A fitted model's guesses for known or invented materials (not calculations)

formula, space group, case, functional, work function φ [eV]
InGaSnTe, Pmma, (201) surface, ML-r2SCAN+rVV10, 4.32
Ta2V3Si (11-20), P63/mmc, -, ML-DFT-r2SCAN, 3.74
Ba2Ga, Pnma, (210) surface, ML-DFT-r2SCAN, 2.39
Ta5Co4P4, I4/m, (100) surface, ML-DFT-r2SCAN, 4.33